## Ni$_{3}$Pt$_{2}$Cu$_{3}$ in R$\bar{3}$m
ML-r2SCAN meta-GGA results
unscreened Drude ħω_p: 5.61 eV

## Ti$_{3}$Mn$_{2}$Pd in P4/mmm
ML-r2SCAN meta-GGA results
unscreened Drude ħω_p: 3.27 eV

## YMg9Ag2 in I41/amd
ML-r2SCAN meta-GGA results
unscreened Drude ħω_p: 3.42 eV

## YPd$_{2}$Ga in P6$_{3}$/mmc
ML-r2SCAN meta-GGA results
unscreened Drude ħω_p: 5.34 eV

## YFe$_{3}$C in Pm$\bar{3}$m
ML-r2SCAN meta-GGA results
unscreened Drude ħω_p: 2.54 eV

## Cr$_{3}$Fe$_{2}$Nb$_{2}$ in P6$_{3}$/mcm
ML-r2SCAN meta-GGA results
unscreened Drude ħω_p: 2.32 eV

## Ca$_{3}$Ga$_{7}$Si$_{5}$Ni$_{6}$Rh$_{3}$ in P3m1
ML-r2SCAN meta-GGA results
unscreened Drude ħω_p: 3.93 eV

## NiPdCoSn in I$\bar{4}$m2
ML-r2SCAN meta-GGA results
unscreened Drude ħω_p: 4.72 eV

## Ba$_{6}$Zr$_{2}$P$_{3}$PtN$_{4}$ in P$\bar{3}$1m
ML-r2SCAN meta-GGA results
unscreened Drude ħω_p: 1.81 eV

## Ra$_{4}$Mg$_{12}$Ga$_{6}$SnBi$_{4}$ in R3m
ML-r2SCAN meta-GGA results
unscreened Drude ħω_p: 1.98 eV

## LaNi$_{2}$Sn$_{2}$ in C2/m
ML-r2SCAN meta-GGA results
unscreened Drude ħω_p: 4.43 eV

## La$_{4}$AuZr$_{12}$ in Im$\bar{3}$m
ML-r2SCAN meta-GGA results
unscreened Drude ħω_p: 2.95 eV

## GdRh$_{2}$Si$_{2}$Mo in I4/mmm
ML-r2SCAN meta-GGA results
unscreened Drude ħω_p: 3.90 eV

## Cu$_{2}$Pd$_{3}$Ga$_{2}$ in C2/m
ML-r2SCAN meta-GGA results
unscreened Drude ħω_p: 6.60 eV

## Y$_{2}$NiZn$_{5}$ in Pbam
ML-r2SCAN meta-GGA results
unscreened Drude ħω_p: 3.65 eV

## IrCu$_{6}$Au in P4/mmm
ML-r2SCAN meta-GGA results
unscreened Drude ħω_p: 5.24 eV

## Sc$_{2}$Tl in P6$_{3}$/mmc
ML-r2SCAN meta-GGA results
unscreened Drude ħω_p: 2.36 eV

## Ti15Cu3Re10Pd2 in P-6
ML-r2SCAN meta-GGA results
unscreened Drude ħω_p: 2.77 eV

## LaSi2Ga2 in I4/mmm
ML-r2SCAN meta-GGA results
unscreened Drude ħω_p: 6.07 eV

## Sr$_{6}$MgAu in Amm2
ML-r2SCAN meta-GGA results
unscreened Drude ħω_p: 2.40 eV

## Pt$_{3}$Ga$_{2}$Sn in Cmcm
ML-r2SCAN meta-GGA results
unscreened Drude ħω_p: 6.11 eV

## Ti$_{3}$ZnC in C2/m
ML-r2SCAN meta-GGA results
unscreened Drude ħω_p: 2.23 eV

## SrPt2Fe4 in I4/mmm
ML-r2SCAN meta-GGA results
unscreened Drude ħω_p: 4.07 eV

## Cu6AuGa2 in Immm
ML-r2SCAN meta-GGA results
unscreened Drude ħω_p: 6.56 eV